Values estimated by a neural network for materials that may not exist (not first-principles results)

Ga(010) on LaInO3(001) (orthorhombic perovskite structure) by ML-r2SCAN+rVV10 with HSE06 band edges → Schottky barrier to the conduction band 1.23 eV
t-ZrO2(101)/CuInSe2(101) by ML-r2SCAN+rVV10 (remark: this method failed a lab check) → work per unit area to separate the interface into two free surfaces 0.64 J m-2
ordered MgGeAs0.5P1.5 [#5] by ML-HSEsol → estimated energy gap 2.00 eV
Ba4B8TeO19 [#9] by ML-r2SCAN meta-GGA → bulk modulus K 80 GPa